Approximate values from a learned model:

InFeO3 (space group R3c, rhombohedral) by ML-r2SCAN, with HSE06's ε∞ → static k value 17.3
Ca5Sn2Sb (space group I4/mcm, tetragonal), (211)-oriented surface by ML-DFT-r2SCAN → surface energy 0.72 J/m^2
Ba3ScSbTeS3 (space group P-3, trigonal) by ML-DFT-HSE06 → predicted E_gap 0.95 eV
Ba(110) on LaScO3(100) (orthorhombic perovskite structure) by ML-r2SCAN+rVV10 with HSE06 band edges → n-type Schottky barrier 1.26 eV
Sc2ReO5 (space group P4/n) by ML-DFT-r2SCAN → effective mass of electrons 1.58 mₑ
TiN(001) on top of olivine-structured Mg2SiO4(100) by ML-r2SCAN+rVV10 with HSE06 band edges → n-type Schottky barrier 2.12 eV
Al(111) (Fm-3m) contact to CuGaSe2(110) (I-42d) by ML-r2SCAN+rVV10 with HSE06 band edges (remark: this method failed a lab check) → n-type Schottky barrier 0.43 eV
LiInSiO4 (space group R3, rhombohedral) by ML-DFT-HSE06 → predicted E_gap 4.79 eV
Na2CuNi2O4F6·2H2O (space group P21/c, monoclinic), (100)-oriented surface, from the bulk band edges by ML-DFT-HSE06 → IP 7.44 eV
Bi2AlTe4Br (space group C2/m, monoclinic) by ML-r2SCAN+rVV10 → formation energy -0.42 eV atom⁻¹
Sr4Zn3NiC8O24 (space group R-3), (10-11) surface by ML-DFT-r2SCAN → surface energy 0.61 J/m^2
Ge (space group Fd-3m, cubic), substitutional arsenic, optimal growth conditions for forming the defect by ML-r2SCAN with HSE06 band edges (remark: further charges may be stable) → formation energy with the Fermi level at midgap 0.43 eV
Tb3Sb5O12 (space group I-43m, cubic) by ML-DFT-r2SCAN → formation energy -2.42 eV atom⁻¹
MoSe3 (space group Cmcm) by ML-PBEsol + spin-orbit coupling → resistivity ρ at 300 K 67 μΩ-cm
amorphous Nb20Mg15Te27Se38 by ML-DFT-r2SCAN (remark: a learned potential made the glass) → static dielectric constant 18.2
LiSb (space group P21/c, monoclinic), (001)-oriented surface by ML-r2SCAN+rVV10 → surface energy 0.40 J/m^2
C12H17OAs (space group P21) by ML-r2SCAN+rVV10 → effective mass of holes 8.7 mₑ
Mg2ZnTe3 (space group Cc, monoclinic), zinc-site gold, optimal growth conditions for forming the defect by ML-r2SCAN+rVV10 with HSE06 band edges (remark: further charges may be stable) → formation energy with the Fermi level at midgap 0.54 eV
amorphous Zn46Al29Zr25 oxide by ML-r2SCAN+rVV10 (remark: a learned potential made the glass) → density 4.80 g/cm3
BaGe2P2 (space group P42mc, tetragonal), phosphorus-site sulfur by ML-DFT-HSE06 (remark: further charges may be stable) → E(1+/0) - E_VBM 1.21 eV
AlP/In0.125Al0.125Ga0.75P grown on GaAs(110) by ML-HSE06 + spin-orbit coupling (remark: this method failed a lab check) → ΔEc (In0.125Al0.125Ga0.75P relative to AlP) 0.38 eV
KAlO3 (space group Pm-3m, cubic), neutral oxygen vacancy, O-rich growth conditions by ML-DFT-r2SCAN → formation enthalpy 0.02 eV
Zr5Ge3 on InAlP2(001) by ML-DFT-r2SCAN → interface energy per unit area -0.17 J/m^2
Ti2Fe3Zn (space group P-3m1, trigonal), (01-14)-oriented surface by ML-DFT-r2SCAN → work function Φ 4.21 eV